Calculated results with some random noise added

## o-HfO2 (Pca21), Sc on Hf's site next to Sr on Hf's site
approximate HSE06 results
binding energy at E_F = the conduction band's bottom: -0.03 eV